1. cadmium thioaluminate (CdAl₂S₄) (Fd-3m), vacancy on the Cd sublattice, at the chemical potential limit most favorable to the defect: ML-r2SCAN with HSE06 band edges (remark: further charges may be stable) midgap formation energy 0.86 eV
2. Mg1 P2 Zn2 (P-4m2), Zn antisite on the Mg site, at the chemical potential limit most favorable to the defect: ML-r2SCAN with HSE06 band edges (remark: further charges may be stable) midgap formation energy 0.17 eV